Machine-learning estimates, not calculations

Crystal  Method  Remark  Result
film of P-3m1 PtSe2(0001) on Cmc2_1 MoP2(111)  estimated r2SCAN+rVV10  -  separation work 0.6 J/m2
film of Im-3m Fe(111) on Fm-3m VN(100)  estimated r2SCAN+rVV10  -  separation work 3.2 J/m2
film of Fm-3m Au(111) on Pnma YCuS2(001)  estimated r2SCAN+rVV10  this method failed a lab check: work of separation  separation work 0.7 J/m2
film of R32 Ni3S2(21-31) on I4/mmm NbPd3(112)  estimated r2SCAN+rVV10  -  separation work 2.1 J/m2
Sc(0001)/Ga2O3(11−20) (corundum type) interface  estimated r2SCAN+rVV10  this method failed a lab check: a work of adhesion's change between two substrates  ideal work of separation (W_sep) 3.9 J/m2
Cmcm TiSi2(021) on P63/mmc Lu(0001)  estimated r2SCAN+rVV10  -  separation work 3.3 J/m2
film of P6/mmm LaGa2(0001) on Fm-3m DyH2(111)  estimated r2SCAN+rVV10  -  separation work 1.8 J/m2
I4/mcm Ta2Ni(110) on Im-3m Nb(110)  estimated r2SCAN+rVV10  -  separation work 4.8 J/m2
film of P6_3/mmc C(0001) on R-3m PtCoO2(0001)  estimated r2SCAN+rVV10  -  separation work 1.4 J/m2
film of F-43m AlSb(110) on R-3m B6As(10-11)  estimated r2SCAN+rVV10  -  separation work 2 J/m2
Fd-3m LuRh2(111) on Pm-3m TiIr3(100)  estimated r2SCAN+rVV10  -  separation work 5 J/m2
film of Im-3m Mo(110) on Fd-3m Si(100)  estimated r2SCAN+rVV10  this method failed a lab check: work of separation  separation work 3.6 J/m2